ML-r²SCAN predicts that CrAuAl2 (P-3m1) has an abs. cross section per particle volume (small sphere in water, 700–1350 nm) of 5.54 μm²/μm³.

ML-r²SCAN predicts that CuTi3S6 (R-3) has an abs. cross section per particle volume (small sphere in water, 700–1350 nm) of 5.81 μm²/μm³.

ML-r²SCAN predicts that Ta7Al2PdW2 (P4/mmm) has an abs. cross section per particle volume (small sphere in water, 700–1350 nm) of 4.03 μm²/μm³.

ML-r²SCAN gives MgNiRhZn (F-43m) an abs. cross section per particle volume (small sphere in water, 700–1350 nm) of 5.48 μm²/μm³.

ML-r²SCAN gives Ca2Ag2Al (C2/m) an abs. cross section per particle volume (small sphere in water, 700–1350 nm) of 4.75 μm²/μm³.

ML-r²SCAN gives Y2Al4Co4Ge (I-4) an abs. cross section per particle volume (small sphere in water, 700–1350 nm) of 5.61 μm²/μm³.

ML-r²SCAN gives SrGa3Ge4Ir2Rh3 (P4/mmm) an abs. cross section per particle volume (small sphere in water, 700–1350 nm) of 4.94 μm²/μm³.

ML-r²SCAN gives ZnIn2AlSn2 (Ibam) an abs. cross section per particle volume (small sphere in water, 700–1350 nm) of 1.98 μm²/μm³.

ML-r²SCAN gives Ta4Ru5Al (P4/mmm) an abs. cross section per particle volume (small sphere in water, 700–1350 nm) of 5.39 μm²/μm³.

ML-r²SCAN predicts that Sc3RhC3 (Pmma) has an abs. cross section per particle volume (small sphere in water, 700–1350 nm) of 7.76 μm²/μm³.

ML-r²SCAN gives ScZr2In (I4/mmm) an abs. cross section per particle volume (small sphere in water, 700–1350 nm) of 4.68 μm²/μm³.

ML-r²SCAN predicts that Na3Ta2W18Se28 (P-4m2) has an abs. cross section per particle volume (small sphere in water, 700–1350 nm) of 1.72 μm²/μm³.

ML-r²SCAN predicts that Ba2AgCo2Si (Fmmm) has an abs. cross section per particle volume (small sphere in water, 700–1350 nm) of 6.18 μm²/μm³.

ML-r²SCAN+rVV10 predicts that ordered Sr3.2Ca4.8NiAu2 (C2/m) has an abs. cross section per particle volume (small sphere in water, 700–1350 nm) of 6.71 μm²/μm³.

ML-r²SCAN predicts that Mn2AuGa (P4/mmm) has an abs. cross section per particle volume (small sphere in water, 700–1350 nm) of 5.53 μm²/μm³.

ML-r²SCAN gives CaYMgIr (P4mm) an abs. cross section per particle volume (small sphere in water, 700–1350 nm) of 6.54 μm²/μm³.

ML-r²SCAN+rVV10 gives Y2CoAlSb (P4/mmm) an abs. cross section per particle volume (small sphere in water, 700–1350 nm) of 5.23 μm²/μm³.

ML-r²SCAN gives Ca3Cr2In4 (C2/m) an abs. cross section per particle volume (small sphere in water, 700–1350 nm) of 4.74 μm²/μm³.

ML-r²SCAN+rVV10 gives ordered CuPPdSe2.5S0.5 (Imm2) an abs. cross section per particle volume (small sphere in water, 700–1350 nm) of 6.28 μm²/μm³.

ML-r²SCAN gives YPdAs (P63/mmc) an abs. cross section per particle volume (small sphere in water, 700–1350 nm) of 2.52 μm²/μm³.

ML-r²SCAN predicts that Ba2Au5Zn5 (Amm2) has an abs. cross section per particle volume (small sphere in water, 700–1350 nm) of 4.76 μm²/μm³.

ML-r²SCAN gives ScCuMg (P-62m) an abs. cross section per particle volume (small sphere in water, 700–1350 nm) of 4.84 μm²/μm³.

ML-r²SCAN gives SiCa2In4 (Immm) an abs. cross section per particle volume (small sphere in water, 700–1350 nm) of 4.83 μm²/μm³.

ML-r²SCAN gives SmRhBi (Pnma) an abs. cross section per particle volume (small sphere in water, 700–1350 nm) of 7.37 μm²/μm³.

ML-r²SCAN gives MoTlIn (Fdd2) an abs. cross section per particle volume (small sphere in water, 700–1350 nm) of 4.17 μm²/μm³.

ML-r²SCAN predicts that FW6N (Cmmm) has an abs. cross section per particle volume (small sphere in water, 700–1350 nm) of 4.36 μm²/μm³.

ML-r²SCAN+U gives Li11Mn13O32 (C2/m) an abs. cross section per particle volume (small sphere in water, 700–1350 nm) of 2.19 μm²/μm³.

ML-r²SCAN gives Pd3PtAu4 (P-62m) an abs. cross section per particle volume (small sphere in water, 700–1350 nm) of 4.64 μm²/μm³.

ML-r²SCAN predicts that Zr3Ni3Si (C2/m) has an abs. cross section per particle volume (small sphere in water, 700–1350 nm) of 4.69 μm²/μm³.

ML-r²SCAN gives PtPd2Ag3Ga3 (P-62m) an abs. cross section per particle volume (small sphere in water, 700–1350 nm) of 4.15 μm²/μm³.

ML-r²SCAN gives Ba4PdZn (C2/c) an abs. cross section per particle volume (small sphere in water, 700–1350 nm) of 8.08 μm²/μm³.

ML-r²SCAN predicts that Zn2Rh2Sr (P4/mbm) has an abs. cross section per particle volume (small sphere in water, 700–1350 nm) of 5.47 μm²/μm³.